Estimated by a model fitted to DFT

| crystal | functional | remark | result |
|---|---|---|---|
| Pb(111) (Fm-3m)/Fe(110) (Im-3m) | ML-r²SCAN+rVV10 | - | work per unit area to separate the interface into two free surfaces 2.48 J/m2 |
| Pb(001)/YTaO4(010) interface | ML-r²SCAN+rVV10 | this method failed a lab check: a work of adhesion's change between two substrates | reversible work per unit area to separate the interface into two free surfaces 0.4 J/m2 |
| P4/mmm MnGa(001) on Fm-3m ThN(100) | ML-r²SCAN+rVV10 | - | work per unit area to separate the interface into two free surfaces 2.22 J/m2 |
| Ru(0001)/Li3PO4(110) interface | ML-r²SCAN+rVV10 | this method failed a lab check: a work of adhesion's change between two substrates | reversible work per unit area to separate the interface into two free surfaces 0.8 J/m2 |
| Nd2O3(0001) (P-3m1)/YF3(101) (Pnma) | ML-r²SCAN+rVV10 | - | work per unit area to separate the interface into two free surfaces 1.11 J/m2 |
| NiAl(110) (Pm-3m)/AgAlO2(10-10) (P63/mmc) | ML-r²SCAN+rVV10 | this method failed a lab check: work of separation | work per unit area to separate the interface into two free surfaces 1.71 J/m2 |
| PdSi(011) (Pnma)/Ag2BaSnSe4(010) (I222) | ML-r²SCAN+rVV10 | this method failed a lab check: work of separation | work per unit area to separate the interface into two free surfaces 0.97 J/m2 |
| V(110)/SrMoO3(110) interface | ML-r²SCAN+rVV10 | this method has passed no lab check, and failed one on pairs that react | reversible work per unit area to separate the interface into two free surfaces 3.46 J/m2 |
| Cs2Se3(110) (Cmc21)/GaAs(111)B (F-43m) | ML-r²SCAN+rVV10 | - | work per unit area to separate the interface into two free surfaces 0.89 J/m2 |
| Fm-3m Co2FeAl(110) on Pnma ZrGe(110) | ML-r²SCAN+rVV10 | - | work per unit area to separate the interface into two free surfaces 2.9 J/m2 |
| Hf(10-10) (P63/mmc)/CoSn(10-10) (P6/mmm) | ML-r²SCAN+rVV10 | - | work per unit area to separate the interface into two free surfaces 3.86 J/m2 |
| PbClF(001) (P4/nmm)/BiOF(001) (P4/nmm) | ML-r²SCAN+rVV10 | - | work per unit area to separate the interface into two free surfaces 0.34 J/m2 |